Approximate values from a learned model (not calculations):

ML-r2SCAN+rVV10 run on P63/mmc Be(0001) on I-42d CuInTe2(001) (remark: this method failed a lab check) finished: work of separation = 1.03 J/m2
ML-r2SCAN+rVV10 run on trigonal SiO2(10-10) with a hexagonal PbI2(0001) overlayer (remark: this method failed a lab check) finished: work of separation = 0.49 J/m2
ML-r2SCAN+rVV10 run on Cmcm SnSe(010) on Pn-3m GeCe2N4(100) (remark: this method failed a lab check) finished: work of separation = 1.24 J/m2
ML-r2SCAN+rVV10 run on P-6m2 WC(11-20) on Cmcm KCuO2(110) (remark: this method failed a lab check) finished: work of separation = 3.02 J/m2
ML-r2SCAN+rVV10 run on thortveitite-type In2Si2O7(010) with a cubic ScAs(100) overlayer (remark: this method failed a lab check) finished: work of separation = 1.47 J/m2
ML-r2SCAN+rVV10 run on rhombohedral Ga7Te10(01-12) with a L12 Ni3Si(111) overlayer (remark: this method failed a lab check) finished: work of separation = 1.61 J/m2
ML-r2SCAN+rVV10 run on zinc-blende ZnTe(111)A with an orthorhombic Ru4Si3(010) overlayer, coincidence cell 2 (remark: this method failed a lab check) finished: work of separation = 1.52 J/m2
ML-r2SCAN+rVV10 run on P6222 TaGe2(10-11) on Fd-3m Ge(100) (remark: this method failed a lab check) finished: work of separation = 2.00 J/m2